Surrogate-model predictions

Nb3Se4(10-10) [P63/m] on top of hafnium diselenide (0001) [P-3m1] | estimated r2SCAN+rVV10 (remark: this method failed a lab check: work of separation) | work of separation per unit area: 0.85 J m-2
ytterbium disilicide (11-20) [P6/mmm] on top of magnesium chloride (0001) [P-3m1] | estimated r2SCAN+rVV10 (remark: this method failed a lab check: work of separation) | work of separation per unit area: 0.31 J m-2
P-6m2 NbN(10-10) on Pna21 BiInO3(110) | estimated r2SCAN+rVV10 (remark: this method failed a lab check: work of separation) | work of separation per unit area: 1.12 J m-2
Hf2Te(001) [C2/m] on top of Sr2Nb5O9(001) [P4/mmm] | estimated r2SCAN+rVV10 | work of separation per unit area: 1.11 J m-2
P-4m2 CdZnTe2(100) [zincblende (110)] on C2/m BaBiO3(111) | estimated r2SCAN+rVV10 | work of separation per unit area: 0.89 J m-2
LuRh2(110) [Fd-3m] on top of Zr2Se(100) [Pnnm] | estimated r2SCAN+rVV10 | work of separation per unit area: 2.89 J m-2
Pnma ZrPtGe(100) on Pbcn Mo2C(010) | estimated r2SCAN+rVV10 | work of separation per unit area: 4.6 J m-2
Pm-3m TbHg(110) on P-4m2 HgCdTe2(100) [zincblende (110)] | estimated r2SCAN+rVV10 (remark: this method failed a lab check: work of separation) | work of separation per unit area: 1.56 J m-2